CZnTeO6 (P-31c) by ML-r2SCAN → first-moment Debye temperature 956 K